{"formula": "Y4PNSe2", "sg": "P2/m, no. 10", "xc": "ML-DFT (r2SCAN)", "ΔHf [eV atom⁻¹]": -1.95}
{"formula": "RbAg2PSe3S (010)", "sg": "Cm, no. 8", "xc": "ML-r2SCAN+rVV10", "ionization energy [eV]": 5.05}
{"formula": "Zr13BiSbC3N2", "sg": "P-6m2, no. 187", "xc": "ML-DFT (r2SCAN)", "ΔHf [eV atom⁻¹]": -0.83}
{"formula": "P212121 As2O5(100) on C2/m Ga4GeO8(001)", "xc": "ML-r2SCAN+rVV10 with HSE06 band edges", "valence-band offset (As2O5 minus Ga4GeO8) [eV]": -0.45}
{"formula": "ZnPtF6 (zinc platinum fluoride)", "sg": "R-3, no. 148", "case": "Li substituting for Zn, at the defect's most favorable μ limit", "xc": "ML-r2SCAN with HSE06 band edges", "remark": "further charges may be stable", "defect formation energy with EF halfway between the VBM and CBM [eV]": -0.33}
{"formula": "Sc3Cu2Ga intermetallic", "sg": "P-3m1, no. 164", "xc": "ML-r2SCAN+rVV10", "ΔHf [eV atom⁻¹]": -0.42}
{"formula": "LaCoZn2", "sg": "Cmcm", "xc": "ML-DFT (r2SCAN)", "ħω_p [eV]": 2.95}
{"formula": "GeSb(PO4)3", "sg": "C2", "xc": "ML-DFT (r2SCAN)", "electron effective mass [m0]": 0.69}
{"formula": "Li2SrHgAs2 (lithium strontium mercury arsenide)", "sg": "Pmc21, no. 26", "xc": "ML-DFT (r2SCAN)", "electron effective mass [m0]": 0.098}
{"formula": "Ag(001)/LiF(110)", "xc": "ML-r2SCAN+rVV10 with HSE06 band edges", "Schottky barrier Φn [eV]": 5.96}
{"formula": "calcium monoselenide (CaSe)", "sg": "Fm-3m, no. 225", "case": "Br substituting for Se", "xc": "ML-hybrid DFT (HSE06)", "remark": "further charges may be stable", "donor level (0/+) above Ev [eV]": 2.97}
{"formula": "barium nitridoborate (Ba3B2N4)", "sg": "P212121, no. 19", "xc": "ML-DFT (r2SCAN)", "incompressibility [GPa]": 56}
{"formula": "osmium (Os)", "sg": "Im-3m, no. 229", "case": "isolated Cu solute atom", "xc": "ML-DFT (r2SCAN)", "ΔH_sol (elemental solute reference) [eV]": 1.11}
{"formula": "Ba2PdRuGa6 intermetallic", "sg": "R-3m, no. 166", "xc": "ML-DFT (r2SCAN)", "predicted Eg [eV]": 0.00}
{"formula": "ZrTiNb4O8N4 (130)", "sg": "C2/m, no. 12", "xc": "ML-DFT (r2SCAN)", "ionization energy [eV]": 6.25}
{"formula": "C20H10CoN12", "sg": "P-1", "xc": "ML-r2SCAN+rVV10", "modulus of elasticity in shear [GPa]": 6.5}
{"formula": "KNa3Ga4Te6 (potassium sodium gallium telluride)", "sg": "C2/m, no. 12", "case": "300 K", "xc": "ML-r2SCAN+rVV10", "isotopically pure κph [W/mK]": 0.79}
{"formula": "a-As28Si11Te56Ga5", "xc": "an ML model of a learned potential", "density [g/cm^3]": 4.96}
{"formula": "amorphous SiO2/HfO2 with a mixed-oxide dipole layer (75% Sn, 25% Rb)", "xc": "ML-DFT (r2SCAN)", "remark": "a learned potential made the glass; this method failed a lab check; the HfO2 is largely crystalline", "Vth change [V]": -0.588}
{"formula": "Mg2Ni9Mo2O20 (magnesium nickel molybdenum oxide)", "sg": "Fm-3m, no. 225", "xc": "ML-r2SCAN+U", "modulus of elasticity in shear [GPa]": 69}
{"formula": "Ga6NiGe2Au3", "sg": "Pnnm, no. 58", "xc": "ML-DFT (r2SCAN)", "predicted Eg [eV]": 0.00}
{"formula": "AlZnPO", "sg": "P4/nmm, no. 129", "xc": "ML-hybrid DFT (HSE06)", "ΔHf [eV atom⁻¹]": -1.20}
{"formula": "amorphous 48.1Ta2O5-39.7GeO2-4.6Nb2O5-7.6TiO2 (mol%)", "xc": "ML-DFT (r2SCAN)", "remark": "a learned potential made the glass", "static dielectric constant": 15.0}
{"formula": "monolayer phosphorene on Ir(100)", "xc": "ML-r2SCAN+rVV10", "rigid work of separation [J m⁻²]": 4.62}